Machine-learning estimates, not calculations

ML-estimated HSE06 run on polar orthorhombic HfO2, first-neighbour pair formed by a single Mg atom replacing Hf and In substituting for Hf finished: neutral complex dissociation energy = 0.99 eV
ML-estimated HSE06 run on zinc-blende SiGe, Ga_Si-Be_i complex, an ordered alloy finished: complex binding energy for total charge -1 = 0.09 eV
estimated HSE06 run on wurtzite AlN, Fe_i-O_i complex finished: binding energy (positive if they attract) (Fermi level at the valence band's top) = 0.18 eV
ML-predicted HSE06 run on 4H-SiC, Cu on Si's site next to N on C's site finished: energy gain upon Cu_Si(-2) + N_C(+1) → Cu_Si–N_C(-1) = 1.92 eV
estimated HSE06 run on Si2N2O [Cmc21], Al on Si's site next to Fe on Si's site finished: pair binding energy at total charge -3 = -1.42 eV
ML-predicted HSE06 run on α-quartz SiO2, N on O's site next to P on O's site finished: binding energy (attraction positive) for N_O(+1) + P_O(+3) → N_O–P_O(+4) = 2.23 eV
ML-predicted HSE06 run on carbon [Fd-3m], defect pair of a vanadium interstitial defect and substitutional beryllium finished: binding energy (positive means attraction) for neutral defects = 7.45 eV
ML-predicted HSE06 run on m-ZrO2, Ba at a Zr site next to C substituting for O finished: energy lowering upon pairing, Ba_Zr(0) + C_O(+6) → Ba_Zr–C_O(+6) = 1.64 eV
surrogate HSE06 run on alpha-GaN, complex of one Be atom in an interstitial position and Ge on the Ga sublattice at nearest-neighbour separation finished: binding energy (positive if they attract) (Fermi level at the conduction band's bottom) = 0 eV
surrogate HSE06 run on silicon, vanadium interstitial next to a substitutional nickel dopant finished: association energy for Ni_Si¹⁻ + vanadiumᵢ⁰ ⇌ (Ni_Si-vanadiumᵢ)¹⁻ (positive means attraction) = 1.45 eV
ML-estimated HSE06 run on bulk 2H-WS2, B on W's site next to Ti on W's site finished: pair binding energy (B_W(-1) + Ti_W(0) → B_W–Ti_W(-1)) = 0.43 eV
surrogate HSE06 run on beta-Ga2O3 [C2/m], Ta_Ga-Zn_Ga complex finished: binding energy for E_F pinned at the conduction band's bottom = 0.22 eV
ML-estimated HSE06 run on germanium, complex of Al substituting for Ge and a N atom at an interstitial site finished: binding energy of the pair in charge state 0 = 1.06 eV
estimated HSE06 run on anatase TiO2, complex of Ni at a site normally held by Ti and the V_O defect at nearest-neighbour separation finished: binding energy of the neutral pair = 4.93 eV
surrogate HSE06 run on zinc-blende GaAs [F-43m], substitutional B on the Ga sublattice paired with F substituting for As finished: complex binding energy, B_Ga(0) + F_As(-2) → B_Ga–F_As(-2) = 0.44 eV
ML-HSE06 run on bixbyite In2O3, Al_In substitution next to S replacing an O atom finished: binding energy associated with Al_In(0) + S_O(0) → Al_In–S_O(0) = 0.32 eV